Q: What does ML-HSE06+SOC give for an In$_{0.375}$Ga$_{0.625}$As$_{0.3125}$Sb$_{0.6875}$/In$_{0.8125}$Ga$_{0.1875}$As$_{0.375}$Sb$_{0.625}$ heterostructure, strained to GaSb (001) (remark: this method failed a lab check)?
A: The conduction band step from In$_{0.375}$Ga$_{0.625}$As$_{0.3125}$Sb$_{0.6875}$ to In$_{0.8125}$Ga$_{0.1875}$As$_{0.375}$Sb$_{0.625}$ is -0.13 eV.

Q: What does ML-PBEsol give for monoclinic ScCu$_{2}$Au$_{8}$ (C2/m)?
A: The intrinsic resistivity at 300 K is 14.1 micro-ohm cm.

Q: What does ML-r2SCAN+rVV10 give for W(110)/Ni$_{2}$B(101) (remark: this method failed a lab check)?
A: The reversible work per unit area to separate the interface into two free surfaces is 5.22 J/m^2.

Task: estimate the ML-r2SCAN result for rhombohedral magnesium germanium nitride (R$\bar{3}$m).
Answer: CBM effective mass 0.30 m_0

Q: What does ML-r2SCAN with HSE06 band edges give for ZrPd$_{3}$ deposited on Si(111) (remark: this method failed a lab check)?
A: The n-SBH is 0.58 eV.

Q: What does ML-r2SCAN give for Mo deposited on InP(100)?
A: The energy per unit interface area is 0.66 J/m^2.

Task: estimate the ML-r2SCAN+rVV10 result for a neutral Sc vacancy in ScTe (Fm-3m) (Sc-rich).
Answer: E$_{f}$ -0.18 eV

Task: estimate the ML-r2SCAN result for a-Si$_{26.9}$Ta$_{5.5}$O$_{67.6}$ (remark: a learned potential made the glass).
Answer: estimated band gap including tail states 4.41 eV

Task: estimate the ML-r2SCAN result for the (011) face of orthorhombic Sc$_{2}$ZrP (Cmcm).
Answer: work function Φ 3.46 eV

Task: estimate the ML-r2SCAN result for Ba6RhPdAg2 (R3).
Answer: estimated bandgap energy 0.00 eV

Task: estimate the ML-r2SCAN result for Nb3Ir5 (Fmm2).
Answer: bulk modulus 305 GPa

Task: estimate the ML model of the study of adsorption in HSE06 (starting from r2SCAN's structures) result for the (121) surface of Ca2Cu2Zn (Immm).
Answer: HSE06-calculated sulfur adsorption energy ΔE_S -2.45 eV

Q: What does ML-r2SCAN give for hexagonal Ca$_{6}$Ga$_{2}$P$_{2}$Se$_{5}$ (P6$_{3}$/mmc)?
A: The r2SCAN high-frequency relative permittivity is 6.71.

Task: estimate the ML-HSE06 result for monoclinic Sr$_{2}$ZrWO$_{6}$ (P2$_{1}$/c).
Answer: estimated bandgap energy 0.94 eV

Task: estimate the ML-r2SCAN result for K7LiPu4Sc4O24 (C2/m) (at 300 K).
Answer: lattice thermal conductivity κ$_{pure}$ of isotopically pure material 2.54 W/m·K

Q: What does ML-r2SCAN give for BaGeB2Se6 (P1)?
A: The low-frequency dielectric constant is 12.0.

Task: estimate the ML-r2SCAN result for tetragonal Pd$_{4}$Au$_{5}$ (I4/mmm).
Answer: unscreened plasma frequency 5.95 eV

Task: estimate the ML-r2SCAN with HSE06's shift result for a-Ba$_{32.3}$Mg$_{7.3}$Ta$_{5.9}$O$_{54.4}$ (remark: a learned potential made the glass; this method failed a lab check).
Answer: estimated Tauc-plot optical bandgap 4.25 eV

Q: What does ML-r2SCAN give for the point defect V$_\text{N}^{0}$ in orthorhombic YTi$_{3}$N$_{2}$ (Amm2) (nitrogen-rich environment)?
A: The E$_{f}$ is 4.28 eV.

Q: What does ML-r2SCAN give for Al$_{3}$Mo/a-SiO$_{2}$ (remark: a learned potential made the glass)?
A: The work of separation W$_{sep}$ without relaxation is 0.62 J/m^2.

Task: estimate the ML-r2SCAN result for amorphous Co57La38Mo5 (remark: a learned potential made the glass).
Answer: energy of formation from the elements 0.06 eV/atom

Q: What does ML-r2SCAN+rVV10 give for Os(0001)/monolayer arsenene?
A: The ideal work of separation (unrelaxed) is 1.97 J/m^2.

Task: estimate the ML-r2SCAN result for Zr$_{3}$Si/a-ZrO$_{2}$ (remark: a learned potential made the glass).
Answer: work of separation W$_{sep}$ without relaxation 3.77 J/m^2

Task: estimate the ML-r2SCAN+rVV10 result for the cubic ScAl$_{3}$(100)/trigonal La$_{2}$O$_{2}$S(0001) interface, lattice match 2 (remark: this method failed a lab check).
Answer: work per unit area to separate the interface into two free surfaces 1.20 J/m^2

Task: estimate the ML-r2SCAN with HSE06 band edges result for the point defect V$_\text{Bi}$ in monoclinic Mg$_{2}$Bi$_{2}$O$_{2}$S$_{3}$ (C2/m) (under the most favorable growth conditions for the defect) (remark: further charges may be stable).
Answer: defect formation energy at mid-gap 1.18 eV

Task: estimate the ML-r2SCAN+rVV10 result for a-Sn$_{29.9}$In$_{4.1}$O$_{66}$ (remark: a learned potential made the glass).
Answer: density (d) 6.61 g/cm3

Q: What does ML-r2SCAN+rVV10 give for Pnma Sb2S3(100) on Pm-3m TmAu(111) (remark: this method failed a lab check)?
A: The work per unit area to separate the interface into two free surfaces is 2.63 J/m^2.

Task: estimate the ML-r2SCAN result for crystalline NiW on amorphous HfO2 with 2 O/nm² between them (remark: a learned potential made the glass; this method failed a lab check).
Answer: effective work function (EWF) 4.36 eV

Q: What does ML-r2SCAN give for monoclinic Co$_{3}$Ge (C2/m)?
A: The intrinsic resistivity at 300 K is 15.6 micro-ohm cm.

Task: estimate the ML-r2SCAN with HSE06 band edges result for V$_{3}$Pt deposited on H-terminated diamond(100) (remark: this method failed a lab check).
Answer: n-SBH 4.62 eV

Task: estimate the ML-r2SCAN result for rhombohedral NbNiCuZn (R3).
Answer: estimated bandgap energy 0.00 eV

Task: estimate the ML-r2SCAN+rVV10 result for monolayer SnO on TiS2.
Answer: ideal work of separation (unrelaxed) 0.25 J/m^2